Approximate values from a learned model for real and hypothetical materials

ScBMoWS7 (Pna2_1) | ML-r²SCAN | static permittivity 11.1
Cd0.6875Hg0.3125S/GaAs0.4375P0.1875Sb0.375 interface, (001) orientation, at the in-plane lattice constant of AlAs0.25Sb0.75 | ML-HSE06 with spin–orbit coupling (remark: this method failed a lab check) | hole barrier from the first layer into the second -1.31 eV
Li5Mn4Pd6O25 (C2/c) | ML-HSE06 | estimated band gap 0.05 eV
I41/a SrWO4(101) on P-421m BaSe3(101), fit 2 | ML-r²SCAN+rVV10 with HSE06 band edges | valence offset (film less substrate) -2.49 eV
Y12Pt6Bi (Im-3), (110) slab | ML-RPBE | adsorption energy of C by RPBE 1.72 eV
Ba2WO5 (Pnma) | ML-r²SCAN+rVV10 | estimated band gap 3.29 eV
C2H5NaO6P2Zn (P2_1/c), point defect F_O | ML-r²SCAN+rVV10 with HSE06 band edges (remark: further charges may be stable) | transition level above valence band (+1/0) 4.22 eV
K3Zr8O8N4 (P-3m1) | ML-r²SCAN | bulk modulus 130 GPa